Machine-learning estimates for known or invented materials (not calculations):

[ML-r2SCAN+U] MnAlTe2(BTe3) (space group P-1, #2): predicted band gap = 0.00 eV
[ML-r2SCAN+rVV10] NaIrSe2 (space group Fd-3m, #227): predicted band gap = 1.23 eV
[ML-PBEsol] LaTa2Nb2S8 (space group Cmmm, #65): predicted band gap = 0.00 eV
[ML-r2SCAN] Hf2TlC MAX phase: predicted band gap = 0.00 eV
[ML-r2SCAN] Ca2PdGa5 (space group Cmcm, #63): predicted band gap = 0.00 eV
[ML-r2SCAN+rVV10] Ra5GeBr5 (space group C2/m, #12): predicted band gap = 0.00 eV
[ML-r2SCAN] Pt8In2S (space group Immm, #71): predicted band gap = 0.00 eV
[ML-r2SCAN] Rb5Sc4Cr9O22 (space group P-4, #81): predicted band gap = 1.48 eV
[ML-r2SCAN] GaTiAu6 (space group C2/m, #12): predicted band gap = 0.00 eV
[ML-r2SCAN+rVV10] Ti2Au3In3 (space group P-31m, #162): predicted band gap = 0.00 eV
[ML-r2SCAN] ScNiPtCu (space group F-43m, #216): predicted band gap = 0.00 eV
[ML-r2SCAN+rVV10] LuNbAl4Mo2O15 (space group P-1): predicted band gap = 0.77 eV